Approximate values from a learned model:

Task: estimate the ML-HSE06 + spin-orbit coupling result for In0.0625Ga0.9375As/In0.0625Al0.9375As0.125P0.875 on InP(001) (remark: this method failed a lab check).
Answer: ΔEc (In0.0625Al0.9375As0.125P0.875 relative to In0.0625Ga0.9375As) 0.18 eV

Q: What does ML-HSE06 + spin-orbit coupling give for the GaAsP (6.25% P)/SiGe (96.875% Ge) heterojunction, pseudomorphic on Si(001) (remark: this method failed a lab check)?
A: The ΔEc (Si0.03125Ge0.96875 relative to GaAs0.9375P0.0625) is -0.02 eV.

Task: estimate the ML-HSE06 + spin-orbit coupling result for the In0.25Ga0.75As0.75Sb0.25/InAsP (87.5% P) heterojunction, pseudomorphic on ZnS0.375Te0.625(110) (remark: this method failed a lab check).
Answer: ΔEc (InAs0.125P0.875 relative to In0.25Ga0.75As0.75Sb0.25) 0.06 eV

Q: What does ML-HSE06 + spin-orbit coupling give for the InAs/In0.0625Ga0.9375As0.3125Sb0.6875 heterojunction, pseudomorphic on AlAs0.875Sb0.125(110) (remark: this method failed a lab check)?
A: The ΔEc (In0.0625Ga0.9375As0.3125Sb0.6875 relative to InAs) is 0.60 eV.

Task: estimate the ML-HSE06 + spin-orbit coupling result for the GaAsSb (81.25% Sb)/SiGe (50% Ge) heterojunction, pseudomorphic on GaAs(110) (remark: this method failed a lab check).
Answer: ΔEc (Si0.5Ge0.5 relative to GaAs0.1875Sb0.8125) 0.02 eV

Q: What does ML-HSE06 + spin-orbit coupling give for the InAlP (18.75% In)/In0.125Al0.1875Ga0.6875As heterojunction, pseudomorphic on InP(001) (remark: this method failed a lab check)?
A: The ΔEc (In0.125Al0.1875Ga0.6875As relative to In0.1875Al0.8125P) is -0.08 eV.

Task: estimate the ML-HSE06 + spin-orbit coupling result for the AlAsSb (93.75% Sb)/AlGaSb (93.75% Al) heterojunction, pseudomorphic on GaAs0.0625Sb0.9375(001) (remark: this method failed a lab check).
Answer: ΔEc (Al0.9375Ga0.0625Sb relative to AlAs0.0625Sb0.9375) 0.00 eV

Q: What does ML-HSE06 + spin-orbit coupling give for the In0.5Ga0.5As0.1875P0.8125/In0.125Al0.75Ga0.125As heterojunction, pseudomorphic on GaAs(001) (remark: this method failed a lab check)?
A: The ΔEc (In0.125Al0.75Ga0.125As relative to In0.5Ga0.5As0.1875P0.8125) is 0.16 eV.

Q: What does ML-HSE06 + spin-orbit coupling give for the In0.8125Al0.1875As0.1875P0.8125/Al0.5Ga0.5As0.375Sb0.625 heterojunction, pseudomorphic on InP(001) (remark: this method failed a lab check)?
A: The ΔEc (Al0.5Ga0.5As0.375Sb0.625 relative to In0.8125Al0.1875As0.1875P0.8125) is 0.57 eV.

Task: estimate the ML-HSE06 + spin-orbit coupling result for the AlP/Al0.0625Ga0.9375As0.4375P0.5625 heterojunction, pseudomorphic on GaSb(001) (remark: this method failed a lab check).
Answer: ΔEc (Al0.0625Ga0.9375As0.4375P0.5625 relative to AlP) 0.04 eV

Task: estimate the ML-HSE06 + spin-orbit coupling result for the CdS0.3125Se0.5625Te0.125/In0.125Al0.75Ga0.125As0.0625P0.0625Sb0.875 heterojunction, pseudomorphic on ZnTe(110) (remark: this method failed a lab check).
Answer: ΔEc (In0.125Al0.75Ga0.125As0.0625P0.0625Sb0.875 relative to CdS0.3125Se0.5625Te0.125) 1.14 eV

Task: estimate the ML-HSE06 + spin-orbit coupling result for the In0.1875Al0.625Ga0.1875P/AlAsP (37.5% P) heterojunction, pseudomorphic on Ge(110) (remark: this method failed a lab check).
Answer: ΔEc (AlAs0.625P0.375 relative to In0.1875Al0.625Ga0.1875P) -0.05 eV

Task: estimate the ML-HSE06 + spin-orbit coupling result for the CdMgTe (25% Cd)/Zn0.1875Cd0.25Mg0.5625Te heterojunction, pseudomorphic on CdTe(001) (remark: this method failed a lab check).
Answer: ΔEc (Zn0.1875Cd0.25Mg0.5625Te relative to Cd0.25Mg0.75Te) -0.10 eV

Task: estimate the ML-HSE06 + spin-orbit coupling result for the InP/In0.75Ga0.25As0.625P0.375 heterojunction, pseudomorphic on InP(001) (remark: this method failed a lab check).
Answer: ΔEc (In0.75Ga0.25As0.625P0.375 relative to InP) -0.25 eV

Q: What does ML-HSE06 + spin-orbit coupling give for the GaAsSb (62.5% Sb)/GaAsP (37.5% P) heterojunction, pseudomorphic on InP(001) (remark: this method failed a lab check)?
A: The ΔEc (GaAs0.625P0.375 relative to GaAs0.375Sb0.625) is -0.13 eV.

Q: What does ML-HSE06 + spin-orbit coupling give for the InGaAs (25% In)/Ge heterojunction, pseudomorphic on Ge(001) (remark: this method failed a lab check)?
A: The ΔEc (Ge relative to In0.25Ga0.75As) is 0.23 eV.

Task: estimate the ML-HSE06 + spin-orbit coupling result for the AlAsSb (75% Sb)/InP heterojunction, pseudomorphic on GaAs0.8125Sb0.1875(001) (remark: this method failed a lab check).
Answer: ΔEc (InP relative to AlAs0.25Sb0.75) -0.35 eV

Task: estimate the ML-HSE06 + spin-orbit coupling result for AlN/Mg0.375Cd0.125Zn0.5O on GaN(10−10) (remark: this method failed a lab check).
Answer: ΔEc (Mg0.375Cd0.125Zn0.5O relative to AlN) -1.37 eV

Task: estimate the ML-HSE06 + spin-orbit coupling result for Zn0.4375Cd0.5625Se/In0.5Al0.5As0.625Sb0.375 on Zn0.5Cd0.5Se(001) (remark: this method failed a lab check).
Answer: ΔEc (In0.5Al0.5As0.625Sb0.375 relative to Zn0.4375Cd0.5625Se) 0.53 eV

Q: What does ML-HSE06 + spin-orbit coupling give for the SiGe (90.625% Ge)/SiGe (6.25% Ge) heterojunction, pseudomorphic on Si(110) (remark: this method failed a lab check)?
A: The ΔEc (Si0.9375Ge0.0625 relative to Si0.09375Ge0.90625) is -0.13 eV.

Q: What does ML-HSE06 + spin-orbit coupling give for the In0.625Al0.375As0.25P0.75/Al0.125Ga0.875As0.625Sb0.375 heterojunction, pseudomorphic on InP(001) (remark: this method failed a lab check)?
A: The ΔEc (Al0.125Ga0.875As0.625Sb0.375 relative to In0.625Al0.375As0.25P0.75) is -0.19 eV.

Task: estimate the ML-HSE06 + spin-orbit coupling result for the GaP/MgSe heterojunction, pseudomorphic on InP(001) (remark: this method failed a lab check).
Answer: ΔEc (MgSe relative to GaP) 0.66 eV

Task: estimate the ML-HSE06 + spin-orbit coupling result for the InGaAs (43.75% In)/GaAsP (18.75% P) heterojunction, pseudomorphic on Si(110) (remark: this method failed a lab check).
Answer: ΔEc (GaAs0.8125P0.1875 relative to In0.4375Ga0.5625As) 0.46 eV

Task: estimate the ML-HSE06 + spin-orbit coupling result for GaAs0.875P0.125/GaAs on In0.375Ga0.625As(001) (remark: this method failed a lab check).
Answer: ΔEc (GaAs relative to GaAs0.875P0.125) -0.06 eV